Estimated by a model fitted to DFT

P63/mmc InSe(0001) on Cmce LaOS(110) by ML-estimated r²SCAN+rVV10 => work per unit area to separate the interface into two free surfaces 0.38 J/m^2
Ir₂Si(100)/Cu₃Al(001) by ML-estimated r²SCAN+rVV10 => work per unit area to separate the interface into two free surfaces 3.92 J/m^2
In(110)/ThRh₃(110) by ML-estimated r²SCAN+rVV10 => work per unit area to separate the interface into two free surfaces 3.63 J/m^2
Po(100)/La₂Sn₂O₇(100) by ML-estimated r²SCAN+rVV10 (remark: this method failed a lab check: work of separation) => work per unit area to separate the interface into two free surfaces 0.47 J/m^2
NiGe(001)/CuInSe₂(101) by ML-estimated r²SCAN+rVV10 (remark: this method failed a lab check: work of separation) => work per unit area to separate the interface into two free surfaces 1.08 J/m^2
P63/mcm Y5Ge3(0001) on P63/mmc Tc(0001) by ML-estimated r²SCAN+rVV10 => work per unit area to separate the interface into two free surfaces 3.14 J/m^2
Hf₅Si₃(0001)/V₂AlC(0001) by ML-estimated r²SCAN+rVV10 => work per unit area to separate the interface into two free surfaces 4.77 J/m^2
Ni(111)/Ti₂N(111) by ML-estimated r²SCAN+rVV10 (remark: this method has passed no lab check, and failed one on pairs that react) => reversible work per unit area to separate the interface into two free surfaces 3.71 J/m^2